At the ML model of a dielectric-dependent hybrid+SOC level, the interface of β-(In₀.₁₂₅Ga₀.₈₇₅)₂O₃ with β-AlIn₀.₂₅Ga₀.₇₅O₃ on a (010) β-AlIn₀.₅Ga₀.₅O₃ substrate (remark: this method failed a lab check) shows a hole barrier from the first layer into the second of 0.04 eV.

At the ML-r2SCAN+rVV10 with HSE06 band edges level, Os(0001) on LiF(001) (rock salt structure) shows an electron barrier of 6.63 eV.

According to an ML model of a dielectric-dependent hybrid+SOC, the interface of LaGaO₃ with K₀.₅Ag₀.₅Ta₀.₇₅Sb₀.₂₅O₃ on a (001) SrTiO₃ substrate (remark: this method failed a lab check) has an electron barrier from the first layer into the second of -1.83 eV.

According to ML-HSE06+SOC, the interface of InAlN (In fraction 0.1875) with InGaN (In fraction 0.25) on a (0001) GaN substrate (remark: this method failed a lab check) has a hole barrier from the first layer into the second of -0.56 eV.

At the ML-r2SCAN+rVV10 with HSE06 band edges level, Pnma YScO₃ (001) with a R3̄m B₆P (011̄2) overlayer, lattice match 3 shows a valence offset (film less substrate) of 2.33 eV.

At the ML-PBEsol+SOC level, GaLi₃Rh₆Ti₂ (space group C2/m) shows a phonon-limited resistivity at 300 K of 11.3 μΩ cm.

At the ML-r2SCAN+rVV10 level, C₆H₁₆Au₄N₂Pb (space group P2₁/c) shows a mean electron mass of 0.44 m_e.

At the ML-HSE06+SOC level, the interface of SiGe (Ge fraction 0.96875) with In₀.₈₁₂₅Al₀.₁₈₇₅As₀.₂₅P₀.₇₅ on a (001) InP substrate (remark: this method failed a lab check) shows an electron barrier from the first layer into the second of 0.29 eV.

According to ML-r²SCAN, Cu₄Hf₉Ir₃Pd₂Rh₁₂ (space group Cm) has a plasma frequency of 3.16 eV.

According to ML-r²SCAN, the (130) surface of La3Zr2Ge2Sb (space group Cmcm) has a work function of 3.19 eV.

According to ML-r2SCAN+rVV10, I4/mmm Sr₂ZnN₂ (001) on a P4₂/mnm GeO₂ (100) substrate (remark: this method failed a lab check) has a work of separation of 0.95 J/m².

According to ML-r²SCAN, F₆NiSrZn (space group P3̄1c) has a mean electron mass of 10.3 m_e.

At the ML-r²SCAN level, SrAcCuO4 (space group Cmcm) shows a bulk modulus of 137 GPa.

According to ML-r²SCAN, the LaRh₃/ZnO (101̄0) contact has an interface energy of -1.19 J/m².

According to ML-r²SCAN, AsO₅V (space group P4₂/mbc) has an energy of formation of -1.86 eV/atom.

According to ML-r2SCAN+rVV10, glassy Si₀.₆₁Hf₀.₂₇Y₀.₁₂O₁.₉₄ (remark: a learned potential made the glass) has a Young's modulus of 82 GPa.

According to ML-r²SCAN, the (101) face of Al₆Ga₃Zr₂ (space group Cmmm) has a work function of 4.19 eV.

According to ML-r2SCAN+rVV10, P6₃/mmc Ti₃Al (0001) on a C2/c SnNb₂O₆ (100) substrate (remark: this method failed a lab check) has a work of separation of 2.10 J/m².

According to ML-r2SCAN+D4, Bi₃SbSe₆ (space group P2₁/m) has a shear modulus of 10.7 GPa.

At the ML model of a dielectric-dependent hybrid+SOC level, the interface of NaTaO₃ with SrTiO₃ on a (001) K₀.₅Na₀.₅NbO₃ substrate (remark: this method failed a lab check) shows a hole barrier from the first layer into the second of -0.47 eV.

At the ML-r²SCAN level, MgBeO2 (space group I-42d) shows an electronic permittivity by r2SCAN of 2.91.

At the ML-r²SCAN level, V3Zr on amorphous Al2O3 (remark: a learned potential made the glass; this method failed a lab check) shows an effective work function of 3.65 eV.

At the ML-r²SCAN level, Zr and Ga on each other's sites in Ga2Zr2O7 (space group C2/m) (charge: 0) shows an energy to exchange two nearby atoms of 0.87 eV.

At the ML-r²SCAN level, Zn and Ti on each other's sites in ZnTiO3 (space group Pm-3m) (charge: 0) shows an energy to exchange two nearby atoms of 0.77 eV.

At the ML-r2SCAN+rVV10 level, a neutral Ge vacancy in GeRuSe (space group Pmn21) (Ge-rich) shows a defect formation energy of 3.19 eV.

According to ML-r2SCAN with HSE06 band edges, the ScB₁₂/GaN (0001) contact (remark: this method failed a lab check) has an electron barrier of 1.28 eV.

At the ML-DFT-LDA level, the (101̄0) face of Al₂MgPt₄Y (space group R3̄m) shows a work function of 4.36 eV.

According to ML-r2SCAN+rVV10, BaCsPSe₄ (space group Pnma) has a hole mass of 1.04 m_e.

At the ML-r²SCAN level, the (0001) face of C₂Hf₃N₂Sr (space group R3̄m) shows a work function of 2.62 eV.

At the ML-r²SCAN level, Ge₂RuY₂ (space group Immm) shows a plasma frequency of 3.09 eV.

At the ML-r²SCAN level, the (010) face of Ga₇P₄Pd₂Sr₃Zn₅ (space group Imm2) shows a surface energy of 0.80 J/m2.

According to ML-r²SCAN, BBeNZr₂ (space group P4/mmm) has a bulk modulus of 202 GPa.